Estimates only: a machine-learned model predicted what each named method would give, and no value below is a calculation or measurement. Some random noise has been added.

Result for one Cr atom in an interstitial position at the interface of Na (bcc) on Ge(110) (remark: an idealized interface), estimated r2SCAN level, segregation energy (minimum dopant energy over interface sites minus its energy within the semiconductor): about -0.75 eV.
Based on estimated r2SCAN, the work of separation after relaxation for Nb(110) deposited over 2.6 atoms/nm² of C on C49-type HfSi2(111) (remark: not checked against measurements) is estimated at 3.2 J/m2.
For the binding energy (energy released when two neutral defects form a neutral pair) of the Si_B substitutional defect paired with the Cl-on-As substitution at nearest-neighbour distance in BAs (F-43m), estimated HSE06 yields 0.4 eV.
In this work, the pair stabilization energy (energy saved by combining two neutral defects into a neutral complex) for the Ni interstitial in the first coordination shell of one Si atom in place of a host Hf atom in HfO2 (Pca21) at the estimated HSE06 level is 2.5 eV.
For interstitial Fe in the interfacial region of NiSi2/Ge(110) (remark: an idealized interface), estimated r2SCAN gives the best-site segregation energy as -3.1 eV.
In this work, the incremental binding energy (separate cluster and interstitial minus the combined complex, all neutral) for Mo at an interstitial site bound to a cluster of four S substituted next to a vacancy in Ge at the estimated HSE06 level is 1.8 eV.
The estimated r2SCAN relaxed separation energy per unit area for the Re(0001)-on-CrB-type VB(111) interface carrying 2.9e14 Cl atoms per square centimetre (remark: not checked against measurements) is 1.93 J/m².
